Machine-learning estimates for possibly hypothetical materials (not simulated directly)

Compound  Theory  Work per unit area to rigidly separate the interface [J m⁻²]
Ti<sub>3</sub>C<sub>2</sub>Cl<sub>2</sub>/1L SnSe<sub>2</sub> junction  ML-r²SCAN+rVV10  0.2
RuAl (110)/1L SnS<sub>2</sub> junction  ML-r²SCAN+rVV10  5.9
NbSe<sub>2</sub>/1L WSSe (S side down) junction  ML-r²SCAN+rVV10  0.3
Mg (10-10)/1L SnS<sub>2</sub> junction  ML-r²SCAN+rVV10  7.2
WSi<sub>2</sub> (110)/1L α-In<sub>2</sub>Se<sub>3</sub> (tetrahedral In down) junction  ML-r²SCAN+rVV10  1.7
TiN (110)/1L WS<sub>2</sub> junction  ML-r²SCAN+rVV10  1.1
PdBi<sub>2</sub>/1L BiOBr junction  ML-r²SCAN+rVV10  0.3
monolayer MoTe2 on Ga(010)  ML-r²SCAN+rVV10  0.6
monolayer MoSe2 on WSi2(110)  ML-r²SCAN+rVV10  0.8
monolayer SnO on Al(111)  ML-r²SCAN+rVV10  0.5
IrO<sub>2</sub> (110)/1L WSSe (Se side down) junction  ML-r²SCAN+rVV10  0.5
Pb (100)/1L GaS junction  ML-r²SCAN+rVV10  0.3